Output of a DFT surrogate for known or invented materials (not first-principles results).

Ti7B4C4 in Immm, B and Ti on each other's sites, charge: 0 / ML-DFT-r2SCAN / formation energy of a close antisite pair: 8.99 eV
Sr3PdN in Pm-3m, Sr and Pd on each other's sites, charge: 0 / ML-DFT-r2SCAN / formation energy of a close antisite pair: 3.03 eV
Hf5Sn2C4 in P-3m1, Hf and Sn on each other's sites, charge: 0 / ML-DFT-r2SCAN / formation energy of a close antisite pair: 4.38 eV
SrNiP in P63/mmc, Sr and Ni on each other's sites, charge: 0 / ML-DFT-r2SCAN / formation energy of a close antisite pair: 5.19 eV
NaY(CN2)2 in Pbcn, C and Na on each other's sites, charge: 0 / ML-DFT-r2SCAN / formation energy of a close antisite pair: 4.25 eV
antiperovskite Co3ZnN, paired Co-on-Zn and Zn-on-Co antisites, charge: 0 / ML-DFT-r2SCAN / formation energy of a close antisite pair: 1.69 eV
MgBe3Te4 in P-43m, Be and Mg on each other's sites, charge: 0 / ML-r2SCAN+rVV10 / formation energy of a close antisite pair: -0.22 eV
triclinic MgMn3Si2Ge2P8 in P-1, triclinic, paired Si-on-Ge and Ge-on-Si antisites, charge: 0 / ML-DFT-r2SCAN / formation energy of a close antisite pair: 0.03 eV
Ba2RhPd in P21/m, Pd and Ba on each other's sites, charge: 0 / ML-DFT-r2SCAN / formation energy of a close antisite pair: 3.46 eV
triclinic SnGaO3 in P-1, triclinic, paired Sn-on-Ga and Ga-on-Sn antisites, charge: 0 / ML-r2SCAN+U / formation energy of a close antisite pair: 1.06 eV
RhAs2 in Pnnm, Rh and As on each other's sites, charge: 0 / ML-DFT-r2SCAN / formation energy of a close antisite pair: 3.42 eV
tetragonal In4GaN5 in I-4, tetragonal, paired Ga-on-In and In-on-Ga antisites, charge: 0 / ML-DFT-r2SCAN / formation energy of a close antisite pair: -0.15 eV
tetragonal FeGa3 (iron trigallide) in P42/mnm, tetragonal, paired Ga-on-Fe and Fe-on-Ga antisites, charge: 0 / ML-DFT-r2SCAN / formation energy of a close antisite pair: 3.36 eV
Sc13Os9Te3 in C2/m, Os and Sc on each other's sites, charge: 0 / ML-DFT-r2SCAN / formation energy of a close antisite pair: 3.15 eV
AgAu4 in Immm, Ag and Au on each other's sites, charge: 0 / ML-DFT-r2SCAN / formation energy of a close antisite pair: 0.05 eV
monoclinic CdSb4O9 in P2/c, monoclinic, paired Sb-on-Cd and Cd-on-Sb antisites, charge: 0 / ML-DFT-r2SCAN / formation energy of a close antisite pair: 1.72 eV